ML estimates for real and hypothetical materials (not first-principles results):

Calculations on Ba3Zr3GeIr6 (C2/c) with ML-r2SCAN yield a DOS at the Fermi level of 0.453 per eV per atom. With ML-r2SCAN, we obtain for WTiN₃ (Cmcm) a stiffness coefficient c12 of 169 GPa.